Note: every value here is a machine-learned estimate of the named method's result; none was calculated or measured. Some random noise has been added.

Property: relaxed separation work; system: Cu3Au(111) in contact with rock salt-type MgO(001) across an interface containing an amount of O equivalent to 0.17 ML (remark: this method failed a lab check: a work of adhesion's change between two substrates); ML-estimated r2SCAN+rVV10 value: 0.9 J/m².
For a pair of adjacent defects in SiGe, ordered as zinc blende (the real alloy is random) comprising the Zn_Ge substitutional defect and the P-on-Ge substitution, we find the ML-estimated HSE06 complex binding energy (sum of the two neutral formation energies minus that of the neutral pair) to be 1.2 eV.
For Si (Fd-3m) containing an interstitial Hf atom attached to the Te4V complex, we find the ML-estimated HSE06 trapping energy (energy released when the neutral cluster binds one more neutral interstitial) to be about 0.69 eV.
Result for one Be atom in place of a host Si atom in the interfacial region of ErBi (relaxed from COD 1539423)/Si(110) (remark: an idealized interface), ML-estimated r2SCAN level, segregation energy (final minus initial energy as the dopant leaves the semiconductor interior for the best interface site): -1.67 eV.
